Surrogate-model predictions

TaNi$_3$(010) on a Rh(110) substrate | ML-estimated r²SCAN+rVV10 | work of separation: 5.41 J/m²
HoTl(111) on a Ga(001) substrate | ML-estimated r²SCAN+rVV10 | work of separation: 2.08 J/m²
Sn(110) on a cubic GeTe(111) substrate | ML-estimated r²SCAN+rVV10 (remark: this method failed a lab check: work of separation) | work of separation: 0.68 J/m²
Nb$_4$O$_5$(100) on a HoAuSn(110) substrate | ML-estimated r²SCAN+rVV10 (remark: this method failed a lab check: work of separation) | work of separation: 3.23 J/m²
Fd-3m TiW(110) [bcc (110)] on P42/mnm SnO2(110) | ML-estimated r²SCAN+rVV10 (remark: this method failed a lab check: work of separation) | work of separation: 3.09 J/m²
P63/mmc Mg(10-10) on Pnma PdSi(111) | ML-estimated r²SCAN+rVV10 | work of separation: 2.19 J/m²
TbZn(110) on a cubic CdS(110) substrate | ML-estimated r²SCAN+rVV10 (remark: this method failed a lab check: work of separation) | work of separation: 1.84 J/m²
Fm-3m ScSb(100) on Pm-3m AuZn(110) | ML-estimated r²SCAN+rVV10 | work of separation: 1.31 J/m²
Pb(001) on ZrO2(110) (polar orthorhombic hafnia structure) | ML-estimated r²SCAN+rVV10 (remark: this method failed a lab check: a work of adhesion's change between two substrates) | work of separation: 0.59 J/m²
SrPd$_2$(110) on a Zr$_3$Si(110) substrate | ML-estimated r²SCAN+rVV10 | work of separation: 3.53 J/m²
RbF(100) on a SrHfO$_3$(001) substrate | ML-estimated r²SCAN+rVV10 | work of separation: 0.49 J/m²
orthorhombic SrZrO$_3$(001) on a KTaO$_3$(110) substrate | ML-estimated r²SCAN+rVV10 | work of separation: 2.51 J/m²
Ti(10-10) on a HoRh(100) substrate | ML-estimated r²SCAN+rVV10 | work of separation: 4.67 J/m²
SrRuO$_3$(010) on a Ru(10-10) substrate | ML-estimated r²SCAN+rVV10 | work of separation: 3.64 J/m²
Nb$_2$GaC(0001) on an ilmenite-type CaSnO$_3$(10-14) substrate | ML-estimated r²SCAN+rVV10 (remark: this method failed a lab check: work of separation) | work of separation: 2.61 J/m²
ScAl$_3$(100) on a K$_3$As(0001) substrate | ML-estimated r²SCAN+rVV10 (remark: this method failed a lab check: work of separation) | work of separation: 0.58 J/m²